A fitted model's guesses for materials that may not exist.

ML-r2SCAN run on TlAg2TaS4 (space group Ama2, #40) finished: max. polar LO freq. = 423 cm-1
ML-r2SCAN run on InSr2Ag2 (space group P21/m, #11) finished: highest plasma frequency ωp in any direction = 3.38 eV
ML-r2SCAN+rVV10 run on Ge3Te2Se2 (space group P41212, #92) finished: predicted direct band gap with SOC = 0.79 eV
ML-r2SCAN run on Hf2Mg3ZrSc (space group I4/mmm, #139) finished: imaginary part of the interband dielectric function at 5 eV = 5.66
ML-r2SCAN run on ScZr3Sb2 (space group I4mm) finished: C_abs/V of a small sphere in water (400–700 nm) = 17.7 μm²/μm³
ML-r2SCAN run on Ba2PbF8 (space group P-3) finished: calculated density = 6.11 g/cm³
ML-r2SCAN run on Ba2MnZn9In2Au5 (space group P4mm, #99) finished: second-order elastic constant C33 = 89 GPa
ML-r2SCAN run on Ni2Ir10Pt5W3 (space group R-3m, #166) finished: solar absorptivity of the opaque material = 28.6 %
ML-r2SCAN run on SnNi8As2 (space group C2/m, #12) finished: ρλ along the worst axis = 19.1 ×10⁻¹⁶ Ω m²
ML-r2SCAN run on Sb16Pt3Rh4Au9 (space group Pm, #6) finished: imaginary part of the interband dielectric function at 0.5 eV = 72
ML-r2SCAN run on BaAgAu2Sn (space group I-4m2, #119) finished: imaginary part of the interband dielectric function at 0.5 eV = 42.6
ML-HSE06+D3 run on NiSiN2 (space group I-42d) finished: maximum on-site magnetic moment = 1.47 μB
ML-r2SCAN run on Ca11In4AgIr4 (space group P-6m2) finished: dielectric loss factor ε″ at 633 nm wavelength = 13.5
ML-r2SCAN run on La2Pt6SiB (space group Fmmm, #69) finished: imaginary part of the interband dielectric function at 0.75 eV = 38.1
ML-r2SCAN run on HoHAs4O12 (space group Pc, #7) finished: E_CB2 − E_CB1 = 0.87 eV
ML-r2SCAN+U and HSE06 run on Li5Fe7O12 (space group C2, #5) finished: αe = 29.3 Å³ per formula unit